Predictions of a model fitted to DFT for materials that may not exist.

CrSn4O11 (No. 2), (110)-oriented surface by ML-RPBE → N adsorption energy (RPBE) 2.23 eV
Zr5As2F4 (No. 166), (0001)-oriented surface by ML-RPBE → RPBE E_ad(CO) -0.30 eV
Li2O (No. 12), (001)-oriented surface by an ML model of the study of adsorption in HSE06 (starting from r²SCAN's structures) → H adsorption energy (HSE06) 1.15 eV
Fe4Pt3Ge (I4/mmm), (112) surface by ML-r2SCAN → fluorine adsorption energy calculated with the r²SCAN functional -1.08 eV
CsNa8Ag4 (No. 139), (110)-oriented surface by an ML model of the study of adsorption in HSE06 (starting from r²SCAN+rVV10's structures) → O adsorption energy (HSE06) -0.65 eV
ScMn6AlGe5 (No. 187), (11-20)-oriented surface by ML-RPBE → RPBE E_ad(CO) -1.51 eV
Li5Ag2 (R-3m), (0001) surface by ML-RPBE → N adsorption energy (RPBE) -0.60 eV
LaB2 (No. 191), (10-11)-oriented surface by ML-r2SCAN → r2SCAN E_ad(NH3) -1.01 eV
MgZr5P6 (C2/m), (111) surface by ML-RPBE → H adsorption energy (RPBE) 0.03 eV
SrNb4O11 (No. 216), (100)-oriented surface by ML-r2SCAN → r2SCAN E_ad(H2O) -1.10 eV
Pr2NbO4(PO4) (No. 119), (110)-oriented surface by an ML model of the study of adsorption in HSE06 (starting from r²SCAN's structures) → O adsorption energy (HSE06) 3.32 eV
PrHf2Se2 (No. 129), (100)-oriented surface by ML-RPBE → RPBE E_ad(COOH) -2.17 eV
YGe2 (Cmmm), (111) surface by ML-r2SCAN → hydrogen adsorption energy calculated with the r²SCAN functional -0.02 eV
Ir4CuP3 (Pmmm), (001) surface by ML-RPBE → H adsorption energy (RPBE) -0.42 eV
MgRh2Se4 (No. 227), (110)-oriented surface by ML-RPBE → H adsorption energy (RPBE) 0.03 eV
MgRuGa3 (Pm-3m), (100) surface by ML-RPBE → N adsorption energy (RPBE) 0.14 eV
YbMn3 (No. 166), (10-17)-oriented surface by ML-RPBE → H adsorption energy (RPBE) -0.61 eV
KInTe2 (No. 166), (10-11)-oriented surface by ML-RPBE → C adsorption energy (RPBE) 4.55 eV
Ta9Ti14Cu8Au (No. 123), (101)-oriented surface by ML-RPBE → H adsorption energy (RPBE) -0.89 eV
CaMgGa7Rh2 (No. 36), (100)-oriented surface by an ML model of the study of adsorption in HSE06+D4 (starting from r²SCAN+rVV10's structures) → ΔE_S* (HSE06+D4) -2.03 eV
Pr2Ni5B4 (No. 12), (001)-oriented surface by ML-r2SCAN → chlorine adsorption energy calculated with the r²SCAN functional -2.94 eV
Ta2CdSi (No. 11), (100)-oriented surface by an ML model of the study of adsorption in HSE06+D4 (starting from r²SCAN's structures) → ΔE_H* (HSE06+D4) -0.48 eV
CZr4N5 (No. 87), (310)-oriented surface by ML-r2SCAN → fluorine adsorption energy calculated with the r²SCAN functional -1.37 eV
Y2Rh5SnB2 (No. 127), (201)-oriented surface by ML-RPBE → O adsorption energy (RPBE) -1.09 eV